# Output of a DFT surrogate for known or invented materials (not simulated directly)

Crystal & Symmetry & Method & Estimated band gap [eV] \\
\hline
Y3Sc4TlTe2Se9 & C2/c & ML-r2SCAN meta-GGA & 1.21 \\
Mg2Au2Sn & P4/mbm & ML-r2SCAN meta-GGA & 0.00 \\
Ga$_2$O$_5$Pb & Cmcm & ML-r2SCAN meta-GGA & 1.44 \\
Na6MgO4 & Cmc21 & ML-r2SCAN+U & 2.68 \\
Ca$_7$NbPd$_{40}$Sn$_8$ & I4/mmm & ML-r2SCAN meta-GGA & 0.00 \\
BeGeLi$_2$Te$_4$ & I-4 & ML-r2SCAN+rVV10 & 1.10 \\
CaCuSe$_2$ & P2$_1$/m & ML-r2SCAN+rVV10 & 0.00 \\
C8H18N4O3 & C2/c & ML-r2SCAN meta-GGA & 5.12 \\
MnO$_6$TeY & P-31c & ML-r2SCAN+U & 1.14 \\
Zn(OH)$_2$·H$_2$O & P1 & ML-r2SCAN meta-GGA & 3.96 \\
CaMoO$_8$Zn$_4$ & C2 & ML-r2SCAN meta-GGA & 1.97 \\
AgAl$_3$As$_3$GaSe$_2$ & Imm2 & ML-r2SCAN meta-GGA & 1.39 \\
P$_2$PdZr$_4$ & P2/m & ML-r2SCAN+rVV10 & 0.00 \\
MnNi$_2$V$_3$ & P4/mmm & ML-r2SCAN meta-GGA & 0.00 \\
Al$_{20}$Gd$_3$LaP$_{16}$ & P3m1 & ML-DFT (PBEsol) & 0.00 \\
Fe$_4$Ni$_2$Pt & P2/m & ML-r2SCAN meta-GGA & 0.00 \\